Tl dissolved in Ni at 800 K by ML-r2SCAN → free energy of grain boundary segregation -1.0 eV
Cr dissolved in Rh at 550 K by ML-r2SCAN → free energy of grain boundary segregation -0.1 eV
Sn dissolved in Cu at 450 K by ML-r2SCAN → free energy of grain boundary segregation -0.6 eV
H dissolved in Au at 600 K by ML-r2SCAN → free energy of grain boundary segregation -0.1 eV
K in Ti at 750 K by ML-r2SCAN → free energy of grain boundary segregation -0.5 eV
Mg dissolved in Mo at 600 K by ML-r2SCAN → free energy of grain boundary segregation -0.5 eV
Sr dissolved in Rh at 450 K by ML-r2SCAN → free energy of grain boundary segregation -1.9 eV
Pd dissolved in Mo at 550 K by ML-r2SCAN → free energy of grain boundary segregation -1.2 eV
Cd in Pt at 850 K by ML-r2SCAN → free energy of grain boundary segregation -0.2 eV
Mg dissolved in Ni at 750 K by ML-r2SCAN → free energy of grain boundary segregation -0.6 eV
Mn dissolved in Co at 600 K by ML-r2SCAN → free energy of grain boundary segregation -0.3 eV
Zr dissolved in Ag at 500 K by ML-r2SCAN → free energy of grain boundary segregation -0.2 eV